Estimated by a model fitted to DFT

Crystal & Theory & Work of separation per unit area [J/m2] \\
\hline
I4/m Ti5Se4(110) on I41/amd Sn(110) & ML-r2SCAN+rVV10 & 0.88 \\
ScNi2 (100) deposited on TaNi3 (010) & ML-r2SCAN+rVV10 & 4.34 \\